According to ML-r2SCAN with HSE06 band edges, an O monovacancy in Li5SbO5 (C2/m, #12) (remark: further charges may be stable) has a (0/-1) defect level above the top of the valence band of 4.45 eV.
According to ML-r2SCAN with HSE06 band edges, interstitial S in V7S8 (P3_121, #152) (in the growth that favours it most) (remark: further charges may be stable) has a formation energy (E_F = E_g/2) of 2.62 eV.
At the ML-HSE06 level, a C4H6N6O6(2-10) slab (P-1, #2) (from the bulk band edges) shows a VBM depth below vacuum of 7.53 eV.
According to ML-HSE06, In5Bi2 (C2/c) has a predicted energy gap of 0.00 eV.
At the ML-HSE06 level, S substituting for N in ZnAlON (Pmc2_1, #26) (remark: further charges may be stable) shows a (0/-1) defect level above the top of the valence band of 3.70 eV.
According to ML-r2SCAN+rVV10, AgZn3GaSe5 (P1, #1) has an effective mass of electrons of 0.130 m_e.
According to ML-r2SCAN+rVV10, Pd(001) on ThO2(111) (fluorite structure) (remark: this method failed a lab check) has a reversible work per unit area to separate the interface into two free surfaces of 1.37 J/m^2.
At the ML model of a learned potential level, amorphous Ge32Sb6Te47Se15 shows a density (d) of 5.20 g cm⁻³.
According to ML-r2SCAN+rVV10 with HSE06 band edges, P4/nmm ZrS(001) on Pnma Sr2Si(100) (remark: this method failed a lab check) has a φ_Bn of 0.70 eV.
According to an ML model of the study of a defect (r2SCAN, against HSE06's band edges), As substituting for P in Cu3PSe2S2 (Pmn2_1, #31) (remark: further charges may be stable) has a defect formation enthalpy at mid-gap E_F under the growth conditions most favourable to the defect of 0.31 eV.
At the ML-r2SCAN with HSE06 band edges level, Ni substituting for Mg in Mg5SeS4 (I4/mmm, #139) (in the growth that favours it most) (remark: further charges may be stable) shows a formation energy (E_F = E_g/2) of 0.55 eV.
According to ML-r2SCAN, Na2RbTaO4 (I-42m, #121) has an effective mass of electrons of 0.52 m_e.
According to ML-DD-RSH-CAM, N substituting for Te in stannite Cu2CdGeTe4 (remark: further charges may be stable) has a (0/-1) defect level above the top of the valence band of 0.04 eV.
According to ML-r2SCAN+rVV10 with HSE06 band edges, a Te antisite on the Hg site in Ag2HgSnTe3S (Cmc2_1, #36) (in the growth that favours it most) (remark: further charges may be stable) has a formation energy (E_F = E_g/2) of 1.08 eV.
According to ML-r2SCAN+rVV10, cubic ZnSe(110) deposited on cubic CsH(100) (remark: this method failed a lab check) has a work per unit area to separate the interface into two free surfaces of 0.26 J/m^2.
At the ML-r2SCAN+U level, Li2Zn(H2P2O7)2·2H2O (P-1, #2) shows an effective hole mass of 13.8 m_e.
At the ML-r2SCAN with HSE06 band edges level, Cl on S's site in AgCuS (Pnma) (in the growth that favours it most) (remark: further charges may be stable) shows a formation energy (E_F = E_g/2) of 1.30 eV.
According to ML-r2SCAN, CaSm3InCu2GeS10 (I4mm, #107) (remark: without LO-TO splitting) has an ω_max(Γ) of 411 cm-1.
According to ML-r2SCAN+rVV10, LaInAs2 (P4/mmm, #123) has a heat of formation of -0.85 eV per atom.
According to ML-HSE06, Cs2Bi2V2MoO12 (Cc, #9) has a high-frequency dielectric constant of 3.64.
At the ML-r2SCAN level, Sr3Hf2ZrAs6 (C2/m) shows a predicted energy gap of 0.00 eV.
At the ML-r2SCAN level, LiTlAgTaS4 (I-4, #82) shows an electronic part of the relative permittivity at the r²SCAN level of 5.71.
According to ML-r2SCAN+U, Fe7As4RuO20 (P4_122, #91) (at 300 K) has an isotopically pure lattice thermal conductivity of 6.4 W/(m K).
According to an ML model of the study of a defect (r2SCAN, against HSE06's band edges), Ag on Si's site in Mg2SiO4 (Pnma) (remark: further charges may be stable) has a defect formation enthalpy at mid-gap E_F under the growth conditions most favourable to the defect of 3.70 eV.